Surrogate-model predictions

Q: What does ML-predicted r2SCAN+rVV10 give for V(110) on a CoSi2(111) (fluorite structure) substrate (remark: this method has passed no lab check, and failed one on pairs that react)?
A: The ideal work of separation is 4.6 J/m².

Q: What does ML-predicted r2SCAN+rVV10 give for P63/mmc NiSb(0001)/Pnma PdGe(111)?
A: The ideal work of separation is 3 J/m².

Task: estimate the ML-predicted r2SCAN+rVV10 result for P-3m1 Zr5Te6(10-11)/Fm-3m Rh(100).
Answer: ideal work of separation 2.7 J/m²

Task: estimate the ML-predicted r2SCAN+rVV10 result for P6/mmm SrAg5(0001)/I41/amd Sn(100).
Answer: ideal work of separation 1.6 J/m²

Q: What does ML-predicted r2SCAN+rVV10 give for P63/mmc NiSb(10-10) on I-42d CuGaS2(110) (remark: this method failed a lab check: work of separation)?
A: The ideal work of separation is 0.9 J/m².

Task: estimate the ML-predicted r2SCAN+rVV10 result for P63/mmc Ru(10-10)/Immm V3B4(110).
Answer: ideal work of separation 5.3 J/m²

Q: What does ML-predicted r2SCAN+rVV10 give for Pd(111) on a Pd2Si(0001) (Fe2P structure) substrate (remark: this method has passed no lab check, and failed one on pairs that react)?
A: The ideal work of separation is 3.3 J/m².

Q: What does ML-predicted r2SCAN+rVV10 give for Sb(0001) on a CaWO4(001) (scheelite structure) substrate (remark: this method failed a lab check: a work of adhesion's change between two substrates)?
A: The ideal work of separation is 0.3 J/m².

Q: What does ML-predicted r2SCAN+rVV10 give for Pd(001) on a Ta2O5(110) (B-type pentoxide structure) substrate (remark: this method failed a lab check: a work of adhesion's change between two substrates)?
A: The ideal work of separation is 1.3 J/m².

Task: estimate the ML-predicted r2SCAN+rVV10 result for R32 Ni3Se2(01-12)/Fm-3m Au(100).
Answer: ideal work of separation 1 J/m²

Task: estimate the ML-predicted r2SCAN+rVV10 result for Cmcm YGe3(010) on P-3m1 PtSe2(0001).
Answer: ideal work of separation 1.9 J/m²

Task: estimate the ML-predicted r2SCAN+rVV10 result for K(110) on a TiB(101) (FeB structure) substrate (remark: this method has passed no lab check, and failed one on pairs that react).
Answer: ideal work of separation 1.1 J/m²

Task: estimate the ML-predicted r2SCAN+rVV10 result for Fm-3m PbF2(111)/P63mc BeO(11-20).
Answer: ideal work of separation 0.8 J/m²

Q: What does ML-predicted r2SCAN+rVV10 give for Fm-3m NbN(100) on Cmcm Zr3AlN(001)?
A: The ideal work of separation is 2.8 J/m².

Task: estimate the ML-predicted r2SCAN+rVV10 result for I-42d ZnCN2(110)/I41/a CaMoO4(112).
Answer: ideal work of separation 0.6 J/m²

Task: estimate the ML-predicted r2SCAN+rVV10 result for P4/mmm CuAu(110)/Fm-3m Yb(100).
Answer: ideal work of separation 2.7 J/m²

Q: What does ML-predicted r2SCAN+rVV10 give for P21/m ZrTe3(001)/P63/mmc Ta2AlC(0001)?
A: The ideal work of separation is 2.1 J/m².

Q: What does ML-predicted r2SCAN+rVV10 give for P63/mmc Dy(10-10)/Pm-3n Nb3Sn(100)?
A: The ideal work of separation is 2.9 J/m².

Task: estimate the ML-predicted r2SCAN+rVV10 result for R-3 MgPSe3(0001)/Fd-3m Ge(111).
Answer: ideal work of separation 0.4 J/m²

Q: What does ML-predicted r2SCAN+rVV10 give for P-3m1 CaCd2P2(0001)/I4/mmm Rb2HgO2(101)?
A: The ideal work of separation is 0.7 J/m².

Task: estimate the ML-predicted r2SCAN+rVV10 result for Fm-3m CaF2(110)/Fm-3m RbH(110).
Answer: ideal work of separation 0.4 J/m²

Q: What does ML-predicted r2SCAN+rVV10 give for Fd-3m LaRh2(111)/R-3c RhF3(01-12) (remark: this method failed a lab check: work of separation)?
A: The ideal work of separation is 3.3 J/m².

Q: What does ML-predicted r2SCAN+rVV10 give for P63/mmc NiSb(10-10)/Pcca BiGaO3(100) (remark: this method failed a lab check: work of separation)?
A: The ideal work of separation is 0.7 J/m².

Q: What does ML-predicted r2SCAN+rVV10 give for Im-3m Li(100)/Fd-3m Si(100) (remark: this method failed a lab check: work of separation)?
A: The ideal work of separation is 2 J/m².

Task: estimate the ML-predicted r2SCAN+rVV10 result for P4/mmm FePt(001)/Imm2 Cu2SnTe3(101).
Answer: ideal work of separation 2.6 J/m²

Q: What does ML-predicted r2SCAN+rVV10 give for I41/amd CaCrO4(101)/Cmc21 Sr2Nb2O7(010)?
A: The ideal work of separation is 0.9 J/m².

Task: estimate the ML-predicted r2SCAN+rVV10 result for P63/mmc Os(0001)/I4/mcm Ir3Si(101).
Answer: ideal work of separation 5.6 J/m²

Q: What does ML-predicted r2SCAN+rVV10 give for I4/mcm W2B(101) on P4/mmm FePd(101)?
A: The ideal work of separation is 4.3 J/m².

Q: What does ML-predicted r2SCAN+rVV10 give for P63/mmc BN(0001)/F-43m InAs(110)?
A: The ideal work of separation is 0.2 J/m².

Task: estimate the ML-predicted r2SCAN+rVV10 result for Pbam Ru5Si3(110) on I-42d CuInSe2(110) (remark: this method failed a lab check: work of separation).
Answer: ideal work of separation 2.2 J/m²

Task: estimate the ML-predicted r2SCAN+rVV10 result for P21/m ZrTe3(001) on P3m1 CuScS2(11-20) (remark: this method failed a lab check: work of separation).
Answer: ideal work of separation 0.4 J/m²

Task: estimate the ML-predicted r2SCAN+rVV10 result for Fm-3m HoS(100) on Im-3m W(100).
Answer: ideal work of separation 2.5 J/m²